Estimates, from a fitted model

For each compound: ML-estimated Debye temperature [K]; ML-estimated bulk modulus [GPa]; ML-estimated melting point [kelvins]; ML-estimated formation enthalpy [eV/atom]
WRu$_{3}$ = 450, 311, 2465, -0.07
Sb$_{3}$Cu = 220, 54, 688, 0.00
BiS (bismuth monosulfide) = 170, 40.1, 959, -0.30
Cd$_{0.53}$Mn$_{0.47}$Te = 160, 36.7, 1222, -0.50
CePtIn$_{3.8}$Zn$_{0.2}$ = 210, 79, 1274, -0.62
IrTbO$_{3}$ (space group Pnma, No. 62) = 370, 211, 2057, -2.37
FeLa$_{2}$ = 150, 33.3, 877, 0.02
AlKBAs$_{2}$HO$_{9}$ = 460, 57, 1130, -2.13